These calculated values have been blurred a little, so none is exact

Compound	Space group	Case	Theory	Remark	Result
zinc-blende GaAs	-	nearest-neighbour pair of the Se-on-As substitution and the In_Ga substitutional defect	approximate HSE06	-	binding energy of the complex formed via In_Ga(0) + Se_As(+1) → In_Ga–Se_As(+1) 0.24 eV
wurtzite AlN	-	N interstitial in the first coordination shell of substitutional Y on the Al site	approximate HSE06	-	binding energy (positive if they attract) (between neutral defects) 0.31 eV
wurtzite GaN	-	complex of aluminum in place of one gallium atom and substitutional aluminum on the gallium sublattice	approximate HSE06	-	pair binding energy for a Fermi level at the conduction band's bottom -0.04 eV
cubic BN	-	C occupying one N site next to substitutional C on the N site	approximate HSE06	-	binding energy (attraction positive) for C_N(0) + C_N(+1) → C_N–C_N(+1) 0.89 eV
HfZrO4	Pc	Ta substituting for Hf adjacent to the N_O substitutional defect, an ordered alloy	approximate HSE06	-	defect-pair binding energy for N_O(+2) + Ta_Hf(+1) → N_O–Ta_Hf(+3) -0.2 eV
tungstenite (WS2)	P63/mmc	vacancy on the W sublattice immediately neighbouring an interstitial H atom	approximate HSE06	-	binding energy (positive if they attract) (between neutral defects) 2.51 eV
m-HfO2	-	complex of yttrium at a hafnium site and yttrium replacing a hafnium atom	approximate HSE06	-	charge-neutral pair binding energy 0.93 eV
baddeleyite (ZrO2)	-	Si on the Zr sublattice directly beside C at a site normally held by O	approximate HSE06	the host may rearrange around C_O–Si_Zr(+6); C_O–Si_Zr(+6) may not be converged; C_O(+6) may not be converged	binding energy (positive if they attract) (C_O(+6) + Si_Zr(0) → C_O–Si_Zr(+6)) 1.63 eV
hafnon, HfSiO4	-	Pt interstitial with charge 0	approximate r2SCAN	-	migration enthalpy (along [0 0 1]) 0.82 eV
β-Si3N4	-	Si vacancy paired with an extra, interstitial H atom	approximate HSE06	the host may rearrange around v_Si–H_i(-1)	-1/-3 ionization level above the VBM 2.46 eV
c-Si	-	first-neighbour pair formed by substitutional In on the Si site and a single Ni interstitial	approximate HSE06	-	binding energy when E_F lies at mid-gap 0.29 eV
α-quartz SiO2	-	F_O-P_Si pair	approximate HSE06	-	binding energy (positive if they attract) (F_O(-1) + P_Si(+1) → F_O–P_Si(0)) 2.71 eV
tetragonal SrTiO3	-	nearest-neighbor pair of a V_Sr vacancy and a vacant Sr site	approximate HSE06	sensitive to the host's soft mode; the perfect host can distort, which the reference lacks; v_Sr–v_Sr(-4) may not be converged	binding energy (positive if they attract) (Fermi level at mid-gap) -0.19 eV
rhombohedral LaAlO3	-	interstitial Li, q = +1	approximate r2SCAN	-	diffusion barrier (in all three dimensions) 0.57 eV
MoS2	P63/mmc	+1 state of vacancy-mediated N_S (V_S partner), bulk 2H	approximate HSE06	In r2SCAN, at the highest saddle, a mostly empty level lies below the host's valence edge, so the defect may not quite hold this charge there	migration barrier (within the (0 0 1) plane) 3.32 eV
3C-SiC	F-43m	N_C substitutional defect next to a single Si vacancy	approximate HSE06	-	0/-1 transition level relative to the CBM (downward) 0.68 eV
TiO2	-	Sr(Ti) diffusing via V(Ti), q = -6, anatase	approximate r2SCAN	The guest and the vacancy have formal charges of one sign, so they may repel, and be kept together only by the definition	hopping barrier for long-range diffusion (along [1 0 0]) 2.04 eV
theta-Al2O3	-	vacancy of O next to interstitial H	approximate HSE06	the atom fills the vacancy	binding energy (positive if they attract) (v_O(0) + H_i(+1) → v_O–H_i(+1)) 2.03 eV
MgO	Fm-3m	interstitial Ga atoms in charge state +3, rock-salt	approximate HSE06	-	migration barrier (in all three dimensions) 0.87 eV
ZB InP	-	nearest-neighbor pair of the In vacancy and substitutional C on the P sublattice	approximate HSE06	C_P–v_In(+3) can rearrange into a lower defect; C_P–v_In can rearrange into a lower defect; v_In(0) can rearrange into a lower defect; the host may rearrange around v_In(0); v_In can rearrange into a lower defect	energy gain upon C_P(-1) + v_In(0) + 4 h⁺ → C_P–v_In(+3) 3.11 eV
rutile GeO2	-	complex of As at a Ge site and As at a Ge site	approximate HSE06	-	binding energy (positive if they attract) (As_Ge(-1) + As_Ge(+1) → As_Ge–As_Ge(0)) 0.69 eV
Y3Al5O12	Ia-3d	Co migration by the interstitial mechanism, garnet, charge +3, unpaired electrons: 4	approximate r2SCAN	-	migration enthalpy (in all three dimensions) 0.53 eV
beta-Ga2O3	-	Fe on Ga's site next to In on Ga's site	approximate HSE06	-	binding energy for Fe_Ga(0) + In_Ga(0) → Fe_Ga–In_Ga(0) 0.27 eV
diamond	-	C vacancy beside substitutional As on the C sublattice	approximate HSE06	-	transition level above valence band (0/-1) 1.56 eV